Machine-learning estimates, not calculations

* m-hafnium oxide, (Sn_Hf + Mo_Hf) complex: ML-DFT-HSE06 pairing energy (n-type limit, EF = Ec, positive if bound) -0.56 eV
* α-alumina, (Li_i + Ge_Al) complex: surrogate DFT-HSE06 pairing energy (Ge_Al²⁻ + Li_i⁺ -> (Ge_Al–Li_i)⁻, positive if bound) 1.58 eV
* 4H-silicon carbide, (N_i + Zn_Si) complex: estimated DFT-HSE06 pairing energy (Zn_Si⁻ + N_i⁰ -> (Zn_Si–N_i)⁻, positive if bound) 1.73 eV